Machine-learning estimates, not calculations

## Si [Fd-3m], As migration by the interstitial mechanism, diamond-cubic, charge 0
estimated DFT (r2SCAN) results
migration barrier: 0.31 eV

## baddeleyite-type hafnium oxide, defect pair of hafnium-site lutetium and an interstitial potassium atom
ML-estimated hybrid DFT (HSE06) results
remark: shallow levels aren't counted
transition level below conduction band (+1/0): 5.38 eV

## diamond-cubic carbon [Fd-3m], titanium–vacancy pair moving on the carbon sublattice, singly negative
ML-DFT (r2SCAN) results
migration barrier: 7.66 eV